formula	method	remark	hole barrier from the first layer into the second [eV]
In0.625Al0.375As0.25P0.75/In0.625Al0.375As0.4375P0.5625 heterostructure, coherently strained to (001)-oriented GaAs	ML-HSE06 + SOC	this method failed a lab check	-0.12
SiGe (Ge content 28.125%)/InAlP (In content 50%) heterostructure, coherently strained to (001)-oriented Si0.75Ge0.25	ML-HSE06 + SOC	this method failed a lab check	0.52
AlGaAs (Al content 31.25%)/ZnMgSe (Zn content 50%) heterostructure, coherently strained to (001)-oriented AlAs	ML-HSE06 + SOC	this method failed a lab check	1.21
Al0.8125Ga0.1875As/In0.6875Ga0.3125P on AlAs(110)	ML-HSE06 + SOC	this method failed a lab check	-0.08